Surrogate-model predictions

formula  theory  remark  result
K2Se(111) (Fm-3m)/Ca4P2O(001) (I4/mmm) junction  surrogate r²SCAN+rVV10  -  work of interfacial separation 0.49 J/m^2
Bi2Ru2O7(110) (Fd-3m)/ZrS(001) (P4/nmm) junction  surrogate r²SCAN+rVV10  -  work of interfacial separation 2.19 J/m^2
Nb3Pt(100) (Pm-3n)/ZrO2(100) (Pca2_1) junction  surrogate r²SCAN+rVV10  this method failed a lab check: work of separation  work of interfacial separation 2.84 J/m^2
Al3Sc(111)/Si-terminated Mo5Si3(110) interface  surrogate r²SCAN+rVV10  this method has passed no lab check, and failed one on pairs that react  work of separation (WoS) 2.42 J/m^2
Ti(10-11) (P6_3/mmc)/Nb2GaC(0001) (P6_3/mmc) junction  surrogate r²SCAN+rVV10  -  work of interfacial separation 4.9 J/m^2
Mg(0001)/Sn-terminated Ti2SnC(0001) interface  surrogate r²SCAN+rVV10  this method has passed no lab check, and failed one on pairs that react  work of separation (WoS) 1.6 J/m^2
P4/mmm CuAu(101) on Pm-3m CuAu3(100)  surrogate r²SCAN+rVV10  -  work of interfacial separation 2.75 J/m^2
LiTl(100) (Pm-3m)/Cu2SiSe3(010) (Cc) junction  surrogate r²SCAN+rVV10  this method failed a lab check: work of separation  work of interfacial separation 1.29 J/m^2
Im-3m Mo(100) on P42/nmc HfO2(101)  surrogate r²SCAN+rVV10  this method failed a lab check: work of separation  work of interfacial separation 2.32 J/m^2
Zr3Te(110) (I-4)/TlBr(110) (Pm-3m) junction  surrogate r²SCAN+rVV10  this method failed a lab check: work of separation  work of interfacial separation 1.67 J/m^2
Pnma Pd3B(010) on P3221 SiO2(10-10)  surrogate r²SCAN+rVV10  this method failed a lab check: work of separation  work of interfacial separation 2.09 J/m^2
Ba3SnO(100) (Pm-3m)/LuIr2(110) (Fd-3m) junction  surrogate r²SCAN+rVV10  -  work of interfacial separation 2.47 J/m^2
YRh2(111) (Fd-3m)/Be(10-10) (P6_3/mmc) junction  surrogate r²SCAN+rVV10  -  work of interfacial separation 3.34 J/m^2
P4/mmm TiAl(101) on Fd-3m C(110)  surrogate r²SCAN+rVV10  this method failed a lab check: work of separation  work of interfacial separation 5.05 J/m^2
VB2(10-12) (P6/mmm)/YNi2(111) (Fd-3m) junction  surrogate r²SCAN+rVV10  -  work of interfacial separation 3.96 J/m^2
Fm-3m Fe3Si(100) on R3m NiS(10-11)  surrogate r²SCAN+rVV10  -  work of interfacial separation 3.45 J/m^2